Estimated by a model fitted to DFT

estimated HSE06 gives the F_P-O_P complex in ZB InP a binding energy for F_P(+1) + O_P(+1) → F_P–O_P(+2) of 0.32 eV.

estimated HSE06 gives a complex of substitutional P on the Zr sublattice and a vacancy on the Zr site in monoclinic ZrO2 [P21/c] an energy lowering upon pairing, P_Zr(+1) + v_Zr(-4) → P_Zr–v_Zr(-3) of 2.02 eV.

ML-predicted HSE06 gives Al at a site normally held by Ge and the B-on-Ge substitution on neighbouring sites in zinc-blende SiGe (an ordered alloy) a binding energy for all-neutral constituents of -0.27 eV.

surrogate HSE06 gives Al at a site normally held by Si immediately neighbouring Mn occupying one Si site in diamond cubic Si [Fd-3m] an energy released by the reaction Al_Si(-1) + Mn_Si(0) → Al_Si–Mn_Si(-1) of 0.23 eV.

estimated HSE06 predicts that a complex of a Mg atom occupying a Hf site and a Re atom occupying a Hf site in monoclinic HfO2 [P21/c] has an association energy for Mg_Hf(-2) + Re_Hf(-1) → Mg_Hf–Re_Hf(-3) of -0.27 eV.

ML-predicted HSE06 gives the Cu_Ga substitutional defect and F at an interstitial site on neighbouring sites in wurtzite GaN a fixed-charge binding energy for Cu_Ga(-1) + F_i(+1) → Cu_Ga–F_i(0) of 1.29 eV.

ML-HSE06 predicts that an O interstitial beside a Sr_Y substitution in bixbyite Y2O3 has a binding energy (positive if they attract) (Sr_Y(0) + O_i(+1) → Sr_Y–O_i(+1)) of 1.04 eV.

surrogate HSE06 predicts that the first-neighbour pair formed by Sb occupying one Mo site and P at a site normally held by Mo in bulk 2H-MoS2 has a stabilization energy of the pair in P_Mo(0) + Sb_Mo(-1) + h⁺ → P_Mo–Sb_Mo(0) of 0.28 eV.

estimated HSE06 gives a nearest-neighbor pair of an extra, interstitial H atom and Si at a La site in hexagonal La2O3 a binding energy (positive if they attract) (Si_La(+1) + H_i(+1) → Si_La–H_i(+2)) of 0.67 eV.

estimated HSE06 gives the 1NN complex of one Ni atom in an interstitial position with a single Sn atom replacing C in C [Fd-3m] a binding energy at E_F = the conduction band's bottom of 1.01 eV.

surrogate HSE06 predicts that indium substituting for carbon paired with oxygen replacing a carbon atom in 4H-SiC [P63mc] has a binding energy (positive if they attract) (Fermi level at mid-gap) of 1.73 eV.

ML-HSE06 gives the 1NN complex of P at a site normally held by O with the O vacancy in β-Ga2O3 [C2/m] a neutral binding energy of 0.63 eV.

ML-predicted HSE06 predicts that the 1NN complex of substitutional C on the Hf site with Cu on the Hf sublattice in Hf0.5Zr0.5O2 in hafnia's polar orthorhombic form, with Hf and Zr in alternate (001) planes has a binding energy (positive if they attract) (Fermi level at the host's own trapped hole's level) of 1.02 eV.

ML-estimated HSE06 gives a Cl_O substitution beside Al substituting for Ge in alpha-quartz GeO2 [P3121] a binding energy (Fermi level at the conduction band's bottom) of 1.02 eV.

ML-predicted HSE06 predicts that one Lu atom in place of a host In atom directly beside an interstitial F atom in bixbyite In2O3 has a pair binding energy at total charge 0 of 0.45 eV.

ML-HSE06 gives a complex of a Hf atom occupying a Zn site and substitutional Sn on the Zn sublattice in zinc-blende ZnSe a fixed-charge binding energy for Hf_Zn(+2) + Sn_Zn(0) → Hf_Zn–Sn_Zn(+2) of 0.34 eV.

ML-HSE06 gives substitutional Cl on the O site in the first coordination shell of interstitial Be in theta-Al2O3 a binding energy (positive if they attract) (between neutral defects) of 0.58 eV.

ML-predicted HSE06 predicts that a nearest-neighbor pair of Na on the W site and substitutional F on the S sublattice in 2H-WS2 [P63/mmc] has an energy lowering upon pairing, F_S(0) + Na_W(-2) → F_S–Na_W(-2) of 2.58 eV.

ML-estimated HSE06 predicts that F on the As site next to P at an In site in In0.5Ga0.5As, with In and Ga in alternate (001) planes (the real alloy is mostly random) has a binding energy for all-neutral constituents of 1.39 eV.

surrogate HSE06 predicts that a complex of Sn on the Ge site and Zn replacing a Ge atom in diamond-cubic Ge [Fd-3m] has a binding energy for Sn_Ge(0) + Zn_Ge(-2) + h⁺ → Sn_Ge–Zn_Ge(-1) of 0.1 eV.

surrogate HSE06 predicts that a single N atom replacing F directly beside the K_i defect in fluorite CaF2 has an equilibrium binding energy at the conduction band's bottom of 0.99 eV.

surrogate HSE06 predicts that La substituting for Zn immediately neighbouring a vacancy on the O sublattice in wurtzite ZnO has an association energy for La_Zn(+1) + v_O(+2) → La_Zn–v_O(+3) of -0.74 eV.

ML-HSE06 gives a complex of Ag at a Si site and Ge at a Si site in α-quartz SiO2 a pair binding energy at total charge -2 of 0.14 eV.

estimated HSE06 gives the nearest-neighbour configuration of S substituting for N and Mn occupying one Al site in wurtzite AlN [P63mc] a neutral complex dissociation energy of 4.03 eV.